Crystal, Symmetry, Case, Functional, Result
Ta5Sb4/InAlP2(001) Schottky junction, -, -, ML-r2SCAN, interface energy 0.85 J/m²
Nb3PN(111), "Cmcm, No. 63", -, ML-r2SCAN, work function 3.86 eV
CuOsF6(1-11), "P-1, No. 2", from the bulk band edges, ML-r2SCAN, ionization potential 6.83 eV
LaSi2/InGaAs2(001) Schottky junction, -, -, ML-r2SCAN, interface energy -0.42 J/m²